Surrogate-model predictions for known or invented materials (not calculations)

ML-r2SCAN run on AlPtTa (space group F-43m, no. 216), neutral V_{Pt} defect, at the Pt-rich extreme finished: ΔE_f = 5.55 eV
ML-HSE06+SOC run on interface of In₀.₅Ga₀.₅As₀.₅₆₂₅Sb₀.₄₃₇₅ with AlₓGa₁₋ₓSb (x = 0.0625), pseudomorphic on InP(001) (remark: this method failed a lab check) finished: CBO (Al₀.₀₆₂₅Ga₀.₉₃₇₅Sb − In₀.₅Ga₀.₅As₀.₅₆₂₅Sb₀.₄₃₇₅) = 0.62 eV
ML-r2SCAN run on Pb₃CrLa₅ (space group P-62m, no. 189), Pb–Cr exchange defect, charge: 0 finished: site-exchange energy for two neighboring atoms = 0.77 eV
ML-r2SCAN run on FeO (space group Pnma, no. 62), (211) surface finished: work function Φ = 3.86 eV